Estimated by a model fitted to DFT

| compound | functional | remark | interfacial work of separation [J m⁻²] |
|---|---|---|---|
| CaMg2As2(0001) (P-3m1)/CuPN2(100) (I-42d) interface | estimated r²SCAN+rVV10 | - | 2.67 |
| C2/m TaSb2(10-1) on Pa-3 RuTe2(100) | estimated r²SCAN+rVV10 | this method failed a lab check: work of separation | 1.02 |
| CdTe(110) (F-43m)/Cu2CdSnTe4(001) (I-42m) interface | estimated r²SCAN+rVV10 | - | 0.32 |
| YPt3(110) (Pm-3m)/ZrOS(110) (P2_13) interface | estimated r²SCAN+rVV10 | this method failed a lab check: work of separation | 2.18 |
| P21/m TaS3(10-1) on Pm-3m CoAl(110) | estimated r²SCAN+rVV10 | - | 1.17 |
| RbNdSe2(0001) (R-3m)/Sb2Te2Se(0001) (R-3m) interface | estimated r²SCAN+rVV10 | - | 0.33 |
| CoAl(100) (Pm-3m)/Pt3Si(11-1) (C2/m) interface | estimated r²SCAN+rVV10 | - | 4.55 |
| PdTe(0001) (P6_3/mmc)/Cs2Se3(110) (Cmc2_1) interface | estimated r²SCAN+rVV10 | this method failed a lab check: work of separation | 0.73 |
| P4/nmm BaHI(001) on I4/mmm Ba2ZrO4(001) | estimated r²SCAN+rVV10 | - | 0.22 |
| P6/mmm HfB2(11-20) on R-3m RbLaO2(10-14) | estimated r²SCAN+rVV10 | this method failed a lab check: work of separation | 1.25 |
| Cs(110) (Im-3m)/ScPd3(100) (Pm-3m) interface | estimated r²SCAN+rVV10 | - | 1.25 |
| Pt2Si(101) (I4/mmm)/AlInAs2(100) (P-4m2) [zincblende (110)] interface | estimated r²SCAN+rVV10 | this method failed a lab check: work of separation | 1.49 |
| Ni(111)/Sc-ended ScB2(11−21) | estimated r²SCAN+rVV10 | this method has passed no lab check, and failed one on pairs that react | 3.1 |
| I4/mcm Ir3Si(101) on Pm-3m VIr3(111) | estimated r²SCAN+rVV10 | - | 5.64 |
| TaIr3(111) (Pm-3m)/SrGa4O7(100) (C2/c) interface | estimated r²SCAN+rVV10 | this method failed a lab check: work of separation | 2.5 |
| TbTe(100) (Fm-3m)/AlSb(100) (F-43m) interface | estimated r²SCAN+rVV10 | this method failed a lab check: work of separation | 1.11 |
| Ni3P(110) (I-4)/IrO2(100) (P4_2/mnm) interface | estimated r²SCAN+rVV10 | - | 2.26 |
| Co(10-10) (P6_3/mmc)/BN(0001) (P6_3/mmc) interface | estimated r²SCAN+rVV10 | this method failed a lab check: work of separation | 0.51 |
| Ti3AlN(100) (Pm-3m)/MgAl2C2(0001) (P-3m1) interface | estimated r²SCAN+rVV10 | this method failed a lab check: work of separation | 2.15 |
| CsPbBr3(010) (Pnma)/LaTaO4(001) (P2_1/c) interface | estimated r²SCAN+rVV10 | - | 0.69 |
| ZrOS(110) (P2_13)/SrZrO3(001) (Pnma) interface | estimated r²SCAN+rVV10 | - | 1.89 |
| P63/mmc LaSeF(10-12) on Fm-3m SrS(100) | estimated r²SCAN+rVV10 | - | 0.9 |
| YbHg(110) (Pm-3m)/GeTe(110) (Fm-3m) interface | estimated r²SCAN+rVV10 | this method failed a lab check: work of separation | 1.44 |
| Zr(0001) (P6_3/mmc)/ThO2(110) (Fm-3m) interface | estimated r²SCAN+rVV10 | this method failed a lab check: work of separation | 1.55 |
| Co2MnSi(111) (Fm-3m)/KPrTe2(10-14) (R-3m) interface | estimated r²SCAN+rVV10 | this method failed a lab check: work of separation | 1.65 |
| IrGe4(0001) (P3_121)/K3Sb(0001) (P6_3/mmc) interface | estimated r²SCAN+rVV10 | this method failed a lab check: work of separation | 1.18 |
| Zn(0001)/C49-type TiSi2(010) | estimated r²SCAN+rVV10 | this method has passed no lab check, and failed one on pairs that react | 1.68 |
| TmAu(100) (Pm-3m)/Li(111) (Im-3m) interface | estimated r²SCAN+rVV10 | - | 2.02 |
| P4/mbm Ta3B2(100) on Ccce AuSn4(001) | estimated r²SCAN+rVV10 | - | 3.03 |
| TiO2(100) (P4_2/mnm)/CaSe(100) (Fm-3m) interface | estimated r²SCAN+rVV10 | - | 0.39 |
| Cu(111) (Fm-3m)/Mg2Ge(110) (Fm-3m) interface | estimated r²SCAN+rVV10 | this method failed a lab check: work of separation | 2.17 |
| PbS(111) (Fm-3m)/SrZrN2(10-14) (R-3m) interface | estimated r²SCAN+rVV10 | - | 0.81 |